Surrogate-model predictions

Task: estimate the surrogate r²SCAN+rVV10 result for Bi (0001)/Y-terminated YB2 (11−21) (remark: this method has passed no lab check, and failed one on pairs that react).
Answer: interface separation energy 1.29 J m⁻²

Task: estimate the surrogate r²SCAN+rVV10 result for W (110)/Ta2O5 (110) (remark: this method failed a lab check: a work of adhesion's change between two substrates).
Answer: interface separation energy 1.65 J m⁻²

Q: What does surrogate r²SCAN+rVV10 give for Pm-3m HoTl(110) on P-43m Cu3VS4(100) (remark: this method failed a lab check: work of separation)?
A: The work of separation per unit area is 1.78 J m⁻².

Task: estimate the surrogate r²SCAN+rVV10 result for Ir4Si5 (001) on top of Ni (111).
Answer: work of separation per unit area 3.94 J m⁻²

Task: estimate the surrogate r²SCAN+rVV10 result for P42/mnm CrO2(100) on P42/mnm MnF2(110) (remark: this method failed a lab check: work of separation).
Answer: work of separation per unit area 1.05 J m⁻²

Task: estimate the surrogate r²SCAN+rVV10 result for R-3m PtTe(0001) on F-43m ZnSe(110) (remark: this method failed a lab check: work of separation).
Answer: work of separation per unit area 0.31 J m⁻²

Task: estimate the surrogate r²SCAN+rVV10 result for Ir(111) on Nb2O5(100) (B-type pentoxide structure) (remark: this method failed a lab check: a work of adhesion's change between two substrates).
Answer: interface separation energy 1.26 J m⁻²

Task: estimate the surrogate r²SCAN+rVV10 result for P-3m1 SrMg2N2(0001) on I-42d AgAlTe2(101).
Answer: work of separation per unit area 0.67 J m⁻²

Q: What does surrogate r²SCAN+rVV10 give for RuB2 (100) on top of LaMg (111)?
A: The work of separation per unit area is 3.13 J m⁻².

Task: estimate the surrogate r²SCAN+rVV10 result for R-3 Pd20Te7(11-20) on Fm-3m CaF2(111) (remark: this method failed a lab check: work of separation).
Answer: work of separation per unit area 0.36 J m⁻²

Q: What does surrogate r²SCAN+rVV10 give for InGaAs2 (001) [zincblende (100)] on top of AuBr (001)?
A: The work of separation per unit area is 0.34 J m⁻².

Q: What does surrogate r²SCAN+rVV10 give for Cmcm CsCuO(100) on P42/mnm MgTa2O6(101)?
A: The work of separation per unit area is 1.08 J m⁻².

Q: What does surrogate r²SCAN+rVV10 give for Fm-3m Cu(110) on Pm-3n Nb3Au(110)?
A: The work of separation per unit area is 4.32 J m⁻².

Q: What does surrogate r²SCAN+rVV10 give for P63/mmc SrAgP(10-12) on R-3m RbSmSe2(0001)?
A: The work of separation per unit area is 0.35 J m⁻².

Task: estimate the surrogate r²SCAN+rVV10 result for PtIn2 (111) on top of AlP (111)A (remark: this method failed a lab check: work of separation).
Answer: work of separation per unit area 1.3 J m⁻²

Task: estimate the surrogate r²SCAN+rVV10 result for AlSb (100) on top of Na3OCl (100).
Answer: work of separation per unit area 1.71 J m⁻²

Q: What does surrogate r²SCAN+rVV10 give for I41/amd Zr9S2(101) on Cmcm YSi(010)?
A: The work of separation per unit area is 2.19 J m⁻².

Q: What does surrogate r²SCAN+rVV10 give for Im-3m Fe(110) on P63/mmc Nb2GaC(10-10)?
A: The work of separation per unit area is 2.63 J m⁻².

Task: estimate the surrogate r²SCAN+rVV10 result for MgPd (100) on top of YH2 (111).
Answer: work of separation per unit area 2.48 J m⁻²

Task: estimate the surrogate r²SCAN+rVV10 result for Pd2B (010) on top of Sr2Nb2O7 (010) (remark: this method failed a lab check: work of separation).
Answer: work of separation per unit area 0.75 J m⁻²

Task: estimate the surrogate r²SCAN+rVV10 result for Tl (0001)/MgCO3 (10−14) (remark: this method failed a lab check: a work of adhesion's change between two substrates).
Answer: interface separation energy 0.36 J m⁻²

Task: estimate the surrogate r²SCAN+rVV10 result for SrHg (100) on top of A15 W (100).
Answer: work of separation per unit area 2.54 J m⁻²

Task: estimate the surrogate r²SCAN+rVV10 result for IrO2 (100) on top of Ti2AlN (0001).
Answer: work of separation per unit area 6.57 J m⁻²

Q: What does surrogate r²SCAN+rVV10 give for Pnma CoB(210) on Pnma Ir2Si(001)?
A: The work of separation per unit area is 3.78 J m⁻².